# Properties predicted by machine learning (not first-principles results)

## ZrSiTe/1L-BiOCl
ML-r2SCAN+rVV10 with HSE06 band edges results
remark: this method failed a lab check
electron injection barrier: 0.21 eV

## Sb(0001)/1L-GaTe
ML-r2SCAN+rVV10 with HSE06 band edges results
remark: this method failed a lab check
electron injection barrier: 0.53 eV

## Ir(100)/1L-h-BN
ML-r2SCAN+rVV10 with HSE06 band edges results
remark: this method failed a lab check
electron injection barrier: 3.79 eV

## Ru(10-10)/1L-MoSi2N4
ML-r2SCAN+rVV10 with HSE06 band edges results
remark: this method failed a lab check
electron injection barrier: 0.13 eV

## Nb(100)/1L-antimonene
ML-r2SCAN+rVV10 with HSE06 band edges results
remark: this method failed a lab check
electron injection barrier: 1.17 eV

## monolayer WSi2N4 on TiC(100)
ML-r2SCAN+rVV10 with HSE06 band edges results
remark: this method failed a lab check
electron injection barrier: 1.39 eV

## ZrSiSe/1L-WSi2N4
ML-r2SCAN+rVV10 with HSE06 band edges results
remark: this method failed a lab check
electron injection barrier: 1.98 eV

## Sb(0001)/1L-MoTe2
ML-r2SCAN+rVV10 with HSE06 band edges results
remark: this method failed a lab check
electron injection barrier: 0.35 eV

## Cd(0001)/1L-MoSi2N4
ML-r2SCAN+rVV10 with HSE06 band edges results
remark: this method failed a lab check
electron injection barrier: 0.08 eV

## monolayer PtTe2 on NiSi2(111)
ML-r2SCAN+rVV10 with HSE06 band edges results
remark: this method failed a lab check
electron injection barrier: 0.81 eV

## 1T-TaS2/1L-HfSe2
ML-r2SCAN+rVV10 with HSE06 band edges results
remark: this method failed a lab check
electron injection barrier: 0.46 eV

## Y(10-10)/1L-SnSe2
ML-r2SCAN+rVV10 with HSE06 band edges results
remark: this method failed a lab check
electron injection barrier: 0.24 eV